Estimates for ideal, clean interfaces

* I4/mcm BaTe2 (101) on Pnma GeS (100): ML-predicted r2SCAN+rVV10 work of separation 0.4 J/m²